# Surrogate-model predictions for possibly hypothetical materials

CaCu6P2W2O20 (P-1), (110) surface, from the bulk band edges; ML-r²SCAN+U; CBM depth below vacuum 6.3 eV
CdS (Cmc21), (150) surface, from the bulk band edges; ML-r²SCAN+rVV10; CBM depth below vacuum 4.7 eV
RbTe4 (No. 14), (001) facet, from the bulk band edges; ML-r²SCAN+rVV10; CBM depth below vacuum 3.6 eV
ZnSiP2 (No. 122), (112) facet, from the bulk band edges; ML-r2SCAN; CBM depth below vacuum 4.1 eV